Estimates for ideal, clean interfaces

Calculations on P4₂/mnm MoO₂(001) deposited on R3̄m KLaTe₂(101̄4) with ML-predicted r²SCAN+rVV10 (remark: this method failed a lab check: work of separation) yield a W_sep of 1.43 J m⁻².

With ML-predicted r²SCAN+rVV10, we obtain for Fm3̄m Pt(111) deposited on P2₁/m HfTe₃(001) a W_sep of 1.51 J m⁻².

Calculations on Pm3̄n Nb₃Pt(100) deposited on R3̄m CaCN₂(011̄2) with ML-predicted r²SCAN+rVV10 (remark: this method failed a lab check: work of separation) yield a W_sep of 1.28 J m⁻².

With ML-predicted r²SCAN+rVV10, we obtain for Im-3m Li(110) on I-42d CuBS2(101) (remark: this method failed a lab check: work of separation) a W_sep of 1.61 J m⁻².

With ML-predicted r²SCAN+rVV10, we obtain for Au(001) on Al-ended V2AlC(0001) (211 MAX structure) (remark: this method has passed no lab check, and failed one on pairs that react) a W_sep of 3.2 J m⁻².

With ML-predicted r²SCAN+rVV10, we obtain for P6/mmm SrAg₅(112̄1) deposited on Fm3̄m ThN(100) a W_sep of 1.67 J m⁻².

Calculations on P-62m TaN(11-20) on Pnma SrCaSi(100) with ML-predicted r²SCAN+rVV10 (remark: this method failed a lab check: work of separation) yield a W_sep of 1.52 J m⁻².

With ML-predicted r²SCAN+rVV10, we obtain for Pnma Sr₃GeO(100) deposited on P4̄m2 AlInAs₂(100) [zincblende (110)] a W_sep of 1.3 J m⁻².

Calculations on NiAl(110)/rutile-structured SiO₂(100) with ML-predicted r²SCAN+rVV10 (remark: this method failed a lab check: a work of adhesion's change between two substrates) yield a W_sep of 0.28 J m⁻².

With ML-predicted r²SCAN+rVV10, we obtain for R3̄m LiCoO₂(0001) deposited on P6₃/mmc BN(0001) a W_sep of 0.32 J m⁻².

With ML-predicted r²SCAN+rVV10, we obtain for CoAl(110)/V-terminated V₃Si(111) (remark: this method has passed no lab check, and failed one on pairs that react) a W_sep of 3.98 J m⁻².

With ML-predicted r²SCAN+rVV10, we obtain for I4₁md NbP(001) deposited on Cmcm La₃TaO₇(100) (remark: this method failed a lab check: work of separation) a W_sep of 1.86 J m⁻².

Calculations on I-42m Zr3GeO8(001) on R-3m Bi2Se3(0001) with ML-predicted r²SCAN+rVV10 yield a W_sep of 0.3 J m⁻².

With ML-predicted r²SCAN+rVV10, we obtain for Fm3̄m Rh₂P(111) deposited on Fd3̄m Ti₂C(111) a W_sep of 4.61 J m⁻².

Calculations on P3₁21 IrGe₄(101̄1) deposited on I4₁md TaP(101) with ML-predicted r²SCAN+rVV10 yield a W_sep of 2.64 J m⁻².

With ML-predicted r²SCAN+rVV10, we obtain for I4/mmm Mn₂Au(110) deposited on R3m Sb₂TeSe₂(0001) (remark: this method failed a lab check: work of separation) a W_sep of 0.89 J m⁻².

Calculations on Fm3̄m YH₂(111) deposited on Pnnm Pd₂B(010) with ML-predicted r²SCAN+rVV10 yield a W_sep of 2.27 J m⁻².

With ML-predicted r²SCAN+rVV10, we obtain for Fm3̄m Rh(100) deposited on I4/mmm Sr₄As₂O(001) (remark: this method failed a lab check: work of separation) a W_sep of 1.89 J m⁻².

Calculations on P3₁21 GaPO₄(101̄0) deposited on Fm3̄m K₂Se(111) with ML-predicted r²SCAN+rVV10 yield a W_sep of 0.48 J m⁻².

With ML-predicted r²SCAN+rVV10, we obtain for Fm3̄m Cu(111) deposited on P4̄2₁m BaSe₃(100) (remark: this method failed a lab check: work of separation) a W_sep of 1.69 J m⁻².

With ML-predicted r²SCAN+rVV10, we obtain for Ca(001)/Al-terminated AlB₂(0001) (remark: this method has passed no lab check, and failed one on pairs that react) a W_sep of 1.4 J m⁻².

With ML-predicted r²SCAN+rVV10, we obtain for Im3̄m Fe(110) deposited on R3̄c NaNO₃(101̄1) (remark: this method failed a lab check: work of separation) a W_sep of 0.5 J m⁻².

With ML-predicted r²SCAN+rVV10, we obtain for Pm3̄m Sr₃SnO(110) deposited on Ibam Ba₂ZnSb₂(010) (remark: this method failed a lab check: work of separation) a W_sep of 0.59 J m⁻².

Calculations on Pb(111)/Zr-terminated ZrB₂(0001) with ML-predicted r²SCAN+rVV10 (remark: this method has passed no lab check, and failed one on pairs that react) yield a W_sep of 2.59 J m⁻².

Calculations on P2₁/m TaSe₃(001) deposited on R3̄m RbHoS₂(0001) with ML-predicted r²SCAN+rVV10 (remark: this method failed a lab check: work of separation) yield a W_sep of 0.3 J m⁻².

Calculations on Fm-3m Ir(111) on Pnma Ni2Si(001) with ML-predicted r²SCAN+rVV10 yield a W_sep of 4.9 J m⁻².

With ML-predicted r²SCAN+rVV10, we obtain for Pnma SrV2O6(100) on P42/nmc ZrO2(101) a W_sep of 0.77 J m⁻².

Calculations on P213 CoSi(110) on Fd-3m NdPt2(110) with ML-predicted r²SCAN+rVV10 yield a W_sep of 3.21 J m⁻².

Calculations on Im3̄m Ta(100) deposited on I4/mmm Y₂BiO₂(103) with ML-predicted r²SCAN+rVV10 yield a W_sep of 2.38 J m⁻².

Calculations on Fm3̄m NaBr(100) deposited on Pm3̄m KMgH₃(100) with ML-predicted r²SCAN+rVV10 yield a W_sep of 0.23 J m⁻².

Calculations on Pnna BiNbO₄(110) deposited on C2/m ZnV₂O₆(001) with ML-predicted r²SCAN+rVV10 yield a W_sep of 1.11 J m⁻².

With ML-predicted r²SCAN+rVV10, we obtain for Fm3̄m Pd(100) deposited on P6₃/mmc Zr₂InN(101̄0) a W_sep of 3.32 J m⁻².